| Formula | Symmetry | Case | Theory | Remark | Result |
|---|---|---|---|---|---|
| amorphous Al<sub>0.44</sub>Y<sub>0.33</sub>Si<sub>0.23</sub>O<sub>x</sub>N<sub>y</sub> (N/(N+O) = 0.29) | - | - | ML-r2SCAN+rVV10 | a learned potential made the glass | volumetric mass density 3.83 g/cm^3 |
| Ca3LuSb3 | Cc | - | ML-hybrid DFT (HSE06) | - | estimated bandgap 0.90 eV |
| trigonal Se (10-10) with an orthorhombic PtGe (001) overlayer | - | - | ML-r2SCAN+rVV10 with HSE06 band edges | this method failed a lab check | electron injection barrier 0.78 eV |
| Rb2PdC2 | P-3m1 | interstitial H | an ML model of the study of a defect (r2SCAN, against HSE06's band edges) | further charges may be stable | ΔH<sub>f</sub> of the defect at E<sub>F</sub> = E<sub>VBM</sub> + E<sub>g</sub>/2 in its most favorable growth limit 1.12 eV |
| amorphous Si<sub>0.59</sub>Ge<sub>0.41</sub>O<sub>x</sub>N<sub>y</sub> (N/(N+O) = 0.72) | - | - | ML-r2SCAN with HSE06's shift | a learned potential made the glass; this method failed a lab check | estimated E<sub>g</sub> (Tauc) 3.93 eV |
| junction between KNbO<sub>3</sub> and KTa<sub>0.5</sub>Nb<sub>0.5</sub>O<sub>3</sub> (substrate: SrZr<sub>0.25</sub>Ti<sub>0.75</sub>O<sub>3</sub>(001)) | - | - | an ML model of a dielectric-dependent hybrid+SOC | this method failed a lab check | valence-band offset (first layer minus the second layer) 0.09 eV |
| In2AsP | P-4m2 | As vacancy | ML-r2SCAN with HSE06 band edges | further charges may be stable | charge-state transition level (+/0) referenced to the VBM 0.80 eV |
| Pr2GeO4(CN2) | P-1 | (010) surface, from the bulk band edges | ML-DFT (r2SCAN) | 4f levels left out | E<sub>vac</sub> − E<sub>VBM</sub> 6.09 eV |
| LiYH4 | P-42c | - | ML-DFT (r2SCAN) | without LO-TO splitting | highest phonon wavenumber at q = 0 (without LO–TO splitting) 1369 cm^-1 |
| K<sub>3</sub>Zn(NO<sub>3</sub>)I<sub>4</sub> | P-1 | - | ML-r2SCAN+rVV10 | - | effective mass of a hole (m*<sub>h</sub>) 3.3 m₀ |
| Zn<sub>3</sub>BeSe<sub>4</sub> | P-43m | substitutional Cu on the Zn site (Cu<sub>Zn</sub>) | an ML model of the study of a defect (r2SCAN, against HSE06's band edges) | further charges may be stable | ΔH<sub>f</sub> of the defect at E<sub>F</sub> = E<sub>VBM</sub> + E<sub>g</sub>/2 in its most favorable growth limit -0.05 eV |
| amorphous As68Al32 oxide | - | - | ML-DFT (r2SCAN) | a learned potential made the glass | formation energy E<sub>f</sub> -2.27 eV/atom |
| Al<sub>3</sub>In<sub>4</sub>Ag<sub>3</sub>Hg<sub>6</sub>S<sub>15</sub> | C2/c | substitutional Si on the Al site (Si<sub>Al</sub>) | an ML model of the study of a defect (r2SCAN+rVV10, against HSE06's band edges) | further charges may be stable | ΔH<sub>f</sub> of the defect at E<sub>F</sub> = E<sub>VBM</sub> + E<sub>g</sub>/2 in its most favorable growth limit 0.16 eV |
| Hf<sub>3</sub>Ru on an a-Al<sub>2</sub>O<sub>3</sub> substrate | - | - | ML-DFT (r2SCAN) | a learned potential made the glass; this method failed a lab check | effective work function 3.68 eV |
| EuAl<sub>2</sub>As<sub>2</sub>O<sub>7</sub> | R32 | - | ML-r2SCANh | - | estimated bandgap 2.14 eV |
| LaYAu<sub>3</sub> | Cmcm | - | ML-DFT (r2SCAN) | - | plasma frequency ω<sub>p</sub> 3.54 eV |
| Ca3Ti9Mo2P9O42 | P21/m | - | ML-r2SCAN+U | - | shear modulus 58 GPa |
| crystalline Mo<sub>3</sub>ZrN<sub>4</sub> on an a-HfO<sub>2</sub> substrate, interfacial oxygen 2 nm⁻² | - | - | ML-DFT (r2SCAN) | a learned potential made the glass; this method failed a lab check | effective work function 4.40 eV |
| MgIr<sub>5</sub>PtScSi<sub>4</sub> | Imm2 | - | ML-DFT (r2SCAN) | - | bulk modulus B<sub>0</sub> 221 GPa |
| BaSi<sub>6</sub>ON<sub>8</sub> | Imm2 | substitutional K on the Ba site (K<sub>Ba</sub>) | ML-hybrid DFT (HSE06) | further charges may be stable | charge-state transition level (0/−) referenced to the VBM 0.67 eV |
| Ga<sub>8</sub>SnRh<sub>3</sub>(01-12) surface | P-3m1 | - | ML-DFT (r2SCAN) | - | γ<sub>surf</sub> 0.84 J/m² |
| Ti3RhNiHgZn3 | P-6 | - | ML-DFT (r2SCAN) | - | bulk modulus B<sub>0</sub> 138 GPa |
| CaAuVTe<sub>3</sub> | P2<sub>1</sub>/m | - | ML-r2SCAN+rVV10 | - | plasma frequency ω<sub>p</sub> 1.42 eV |
| Ti<sub>3</sub>Nb<sub>2</sub>CdB<sub>8</sub> | P6mm | - | ML-DFT (r2SCAN) | without LO-TO splitting | highest phonon wavenumber at q = 0 (without LO–TO splitting) 845 cm^-1 |
| junction between InGaSb (In content 31.25%) and AlSb (substrate: InAs(110)) | - | - | ML-HSE06+SOC | this method failed a lab check | valence-band offset (first layer minus the second layer) 0.56 eV |
| RbZn<sub>2</sub>(BO<sub>3</sub>)I<sub>2</sub> | R32 | I vacancy (V<sub>I</sub>) | ML-r2SCAN with HSE06 band edges | further charges may be stable | charge-state transition level (+/0) referenced to the VBM 3.27 eV |
| cubic CoSi<sub>2</sub> (110)/monoclinic Sb<sub>2</sub>AsS<sub>2</sub> (20-1) stack | - | - | ML-r2SCAN+rVV10 | this method failed a lab check | work per unit area to separate the interface into two free surfaces 0.89 J/m² |
| Cs<sub>2</sub>KMoOF<sub>5</sub> | I4mm | - | ML-r2SCANh | without LO-TO splitting | highest phonon wavenumber at q = 0 (without LO–TO splitting) 733 cm^-1 |
| Sr<sub>3</sub>NdRhO<sub>6</sub> | R-3c | at 300 K | ML-DFT (r2SCAN) | - | isotopically pure κ<sub>ph</sub> 4.3 W/(m K) |
| BaAgSb | P6<sub>3</sub>/mmc | H interstitial defect (H<sub>i</sub>) | ML-DD-RSH-CAM | further charges may be stable | charge-state transition level (0/−) referenced to the VBM 0.00 eV |
| CaPtAu(110) surface | Imma | - | ML-RPBE | - | OH adsorption energy using the revised PBE functional of Hammer, Hansen and Nørskov -0.94 eV |
| PbO | Pbcm | substitutional Au on the Pb site (Au<sub>Pb</sub>) | an ML model of the study of a defect (r2SCAN+rVV10, against HSE06's band edges) | further charges may be stable | ΔH<sub>f</sub> of the defect at E<sub>F</sub> = E<sub>VBM</sub> + E<sub>g</sub>/2 in its most favorable growth limit 1.49 eV |